Predictions of a model fitted to DFT for possibly hypothetical materials:

## cubic Ti9Re10Ag3Pd2 (F-43m)
ML-r2SCAN results
rigidity modulus: 80 GPa